Machine-learning estimates, not calculations

estimated HSE run on monoclinic HfO₂ [P2₁/c, #14], Cu–Cu complex (Cuᵢ–Cuᵢ) finished: pairing energy (positive if bound) for neutral defects = 1.31 eV
ML-predicted HSE run on monoclinic ZrO₂, Be–Mn complex (Be_Zr–Mn_Zr) finished: pairing energy (positive if bound) for Be_Zr[0] + Mn_Zr[1+] ⇌ (Be_Zr-Mn_Zr)[1+] = 0.82 eV
ML-HSE run on bixbyite In2O3 [Ia-3], C on In's site next to Sn on In's site (remark: shallow levels aren't counted) finished: (1+/2+) thermodynamic transition level above the valence band edge = 2.46 eV
ML-predicted HSE run on zinc-blende ZnS [F-43m], K on Zn's site next to Ta on Zn's site finished: pairing energy (positive if bound) for K_Zn[1-] + Ta_Zn[0] ⇌ (K_Zn-Ta_Zn)[1-] = 0.14 eV